Surrogate-model predictions

compound, space group, case, theory, result
hexagonal La2O3, -, nearest-neighbour pair of substitutional P on the O site and one Ni atom in place of a host La atom, ML-estimated HSE06, binding energy for all-neutral constituents 3.15 eV
bulk hexagonal BN, -, complex of the Ti_B substitutional defect and Se substituting for N at nearest-neighbour separation, surrogate HSE06, binding energy with pair and constituents neutral 2.69 eV
HfZrO4, Pc, "complex of Sc replacing a Zr atom and a W atom occupying a Zr site, an ordered alloy", ML-estimated HSE06, fixed-charge binding energy (q = -4) -0.29 eV
HfO2, Pca21, Cr at an interstitial site as a nearest neighbour of substitutional Mg on the Hf site, estimated HSE06, energy gain upon Mg_Hf(-2) + Cr_i(-1) → Mg_Hf–Cr_i(-3) 0.07 eV
silicon, -, germanium atom occupying a silicon site paired with a Cl_i interstitial, ML-HSE06, defect-pair binding energy for Ge_Si(0) + Cl_i(+1) → Ge_Si–Cl_i(+1) -0.05 eV
alpha-quartz GeO2, P3121, one Na atom in place of a host Ge atom in the first coordination shell of substitutional Ta on the Ge site, estimated HSE06, stabilization energy of the pair in Na_Ge(-3) + Ta_Ge(+1) → Na_Ge–Ta_Ge(-2) 2.27 eV
wurtzite ZnO, P63mc, interstitial Mn atom paired with the C_i defect at nearest-neighbour distance, ML-predicted HSE06, charge-neutral pair binding energy 0.93 eV
2H-WSe2, P63/mmc, P on Se's site next to Sr on W's site, ML-predicted HSE06, binding energy (positive if they attract) (Fermi level at the conduction band's bottom) -1.11 eV
wurtzite AlN, -, O on N's site next to Sr on Al's site, ML-HSE06, neutral-state association energy 5.71 eV
4H-SiC, -, Br on C's site next to interstitial Si, surrogate HSE06, complex binding energy for total charge 0 2.56 eV
rutile SnO2, -, single Li atom replacing Sn in the first coordination shell of the F_i defect, ML-estimated HSE06, fixed-charge binding energy (q = 0) 1.7 eV
zinc-blende BAs, -, nearest-neighbour pair of Ba on the B sublattice and N occupying one As site, ML-estimated HSE06, binding energy for all-neutral constituents 1.91 eV